Estimates, from a fitted model

compound | ML-estimated lattice parameter a [angstroms]
Cd12Pt17B8O58 [P-4] = 8.11
CsS2Y [R-3m] = 4.074
RhCdLa4 [F-43m] = 14.50
NiLa4B14 [P4/mnc] = 7.14
Ti3SiO8 [I-42m] = 5.477
Rb2SiHgTe4 [I-42m] = 9.00
SmZn2.4Co0.6B [Pm-3m] = 5.397
Co2Ga15Eu3 [P4/mbm] = 6.76
RuCdSm4 [F-43m] = 14.15
Co19.07Sn3.93Zr6 [Fm-3m] = 7.01
AlSiS3 [P-31m] = 5.862
Sn4LaNaBa2O12 [I4/mcm] = 6.41
CoFe2B2 [P4/mbm] = 5.500
GaNa3Cs6P4 [P6_3/mmc] = 8.78
MoTi [Pm-3m] = 3.020
TbKTe2 [R-3m] = 4.484